Estimates for ideal, clean interfaces

compound & method & remark & work of separation [J m⁻²] \\
\hline
rhombohedral RbTmS$_2$(10-11) on trigonal Sm$_2$O$_2$S(01-11) & ML-estimated r2SCAN+rVV10 & - & 0.75 \\
Al$_3$Sc(111)/Mg-terminated MgB$_2$(0001) (aluminium diboride type) & ML-estimated r2SCAN+rVV10 & this method has passed no lab check, and failed one on pairs that react & 2.04 \\
cubic CoAl(111) on cubic Ni(111) & ML-estimated r2SCAN+rVV10 & - & 4.25 \\
Cmcm Pd3S(110) on Im-3m W(110) & ML-estimated r2SCAN+rVV10 & - & 4.06 \\
cubic MgPd(111) on cubic Co$_2$MnGa(110) & ML-estimated r2SCAN+rVV10 & - & 2.98 \\
cubic Mo$_3$Al$_2$C(110) on cubic CeO$_2$(110) & ML-estimated r2SCAN+rVV10 & this method failed a lab check: work of separation & 2.25 \\
tetragonal Mo$_2$B(101) on tetragonal TaO$_2$(100) & ML-estimated r2SCAN+rVV10 & - & 2.45 \\
K(110)/ScN(001) (rock salt type) & ML-estimated r2SCAN+rVV10 & this method failed its lab check & 0.44 \\
W(100) (Im-3m) on cubic Cu$_{15}$Si$_4$(100) & ML-estimated r2SCAN+rVV10 & - & 4.54 \\
orthorhombic Pd$_2$B(010) on cubic NdMg$_2$(110) & ML-estimated r2SCAN+rVV10 & - & 2.94 \\
monoclinic Pt$_5$Se$_4$(001) on tetragonal CdSiAs$_2$(110) & ML-estimated r2SCAN+rVV10 & this method failed a lab check: work of separation & 0.87 \\
P42/mnm CrO2(110) on Pnma YF3(010) & ML-estimated r2SCAN+rVV10 & this method failed a lab check: work of separation & 0.47 \\
orthorhombic Co$_2$Si(101) on rhombohedral MoS$_2$(0001) & ML-estimated r2SCAN+rVV10 & this method failed a lab check: work of separation & 1.66 \\
orthorhombic Ti$_3$B$_4$(001) on cubic BN(110) & ML-estimated r2SCAN+rVV10 & this method failed a lab check: work of separation & 2.45 \\
monoclinic Ta$_2$Te$_3$(20-1) on cubic ThO$_2$(111) & ML-estimated r2SCAN+rVV10 & this method failed a lab check: work of separation & 0.45 \\
Im-3m Ta(100) on F-43m CdS(110) & ML-estimated r2SCAN+rVV10 & this method failed a lab check: work of separation & 2.32 \\